Surrogate-model predictions

P63mc CdS(10-10) on Pnma SrY2O4(100) by ML-predicted r2SCAN+rVV10 → W_sep 0.65 J/m²